Properties predicted by machine learning for known or invented materials (not simulated directly):

[ML-HSE06 hybrid DFT] Ac₃La₃Sc₂₆O₄₈ (actinium lanthanum scandium oxide) in C2: RI = 1.99
[ML-HSE06 hybrid DFT] LiSrCl₃ (lithium strontium chloride) in Pnma: RI = 1.69
[ML-r2SCAN and HSE06] NiGeIrO₆ in P3̄1c: RI = 2.92
[ML-r2SCAN and r2SCAN+rVV10] Ag₂CuTaTe₄ (silver copper tantalum telluride) in P4/nmm: RI = 2.71
[ML-HSE06 hybrid DFT] AgFeO2 in R-3m: RI = 2.48
[ML-HSE06 hybrid DFT] Li2BaMg6Ti6O20 in R-3: RI = 1.99
[ML-HSE06 hybrid DFT] GdCuOS in P4/nmm: RI = 2.47
[ML-r2SCAN meta-GGA] CaVO₄Cl in Pmn2₁: RI = 1.85